# A fitted model's guesses for real and hypothetical materials

With ML-r²SCAN+rVV10, we obtain for FrIr2C2 (P4/m) a bulk elastic modulus of 83 GPa.
With ML-r²SCAN, we obtain for AgCNH2S2 (I-42d) a bulk elastic modulus of 31.7 GPa.
With ML-r²SCAN+rVV10, we obtain for Au2SnF8 (P-1) a bulk elastic modulus of 35.0 GPa.
Calculations on ZnHf4N3 (P63/mmc) with ML-r²SCAN yield a bulk elastic modulus of 200 GPa.
With ML-r²SCAN, we obtain for WMnFeGa (F-43m) a bulk elastic modulus of 195 GPa.
With ML-r²SCAN+rVV10, we obtain for TlIn4Al5F30 (C2) a bulk elastic modulus of 53 GPa.
With ML-r²SCAN, we obtain for Zr2Co3Cu (P63/mmc) a bulk elastic modulus of 151 GPa.
With ML-r²SCAN, we obtain for Fe11Au2Hg2InGe2 (Cmmm) a bulk elastic modulus of 124 GPa.
Calculations on Be10TlPd7Au5 (P-4) with ML-r²SCAN yield a bulk elastic modulus of 151 GPa.
Calculations on SrTa3In3RuF24 (R-3) with ML-r²SCAN yield a bulk elastic modulus of 11.7 GPa.
With ML-r²SCAN, we obtain for BeGeO3 (R-3) a bulk elastic modulus of 223 GPa.
Calculations on CsLa3F10 (Fm-3m) with ML-r²SCAN yield a bulk elastic modulus of 76 GPa.